Estimates, from a fitted model

# ML-estimated ε_0; ML-estimated melting point [K]
AgTa0.2Nb0.8O3 209, 1430
Ba1.6Sr0.4CoGe2O7 9.3, 1711
LiClO3 (lithium chlorate) 5.7, 498
ZrMn3BPO9 12.8, 1608
Ag2TiSe6O15 18.4, 795
Tl2As4H2SN2O2 14.6, 627
Ba2O3 17.4, 1613
LaIn2BrO4 15.2, 1789